Task: estimate the ML-r2SCAN+rVV10 with HSE06 band edges result for Ag (001) on top of CaWO4 (001).
Answer: ΦBn 0.98 eV

Task: estimate the ML-r²SCAN result for Y2Fe2Ge2I in C2/m.
Answer: shear modulus 33.5 GPa